Surrogate-model predictions

| Crystal | Space group | System | Theory | Remark | Transition level above valence band (+2/+1) [eV] |
|---|---|---|---|---|---|
| 3C-SiC | F-43m | Cl_C substitutional defect immediately neighbouring the Cl_C substitutional defect | ML-estimated HSE06 | shallow levels aren't counted | 2 |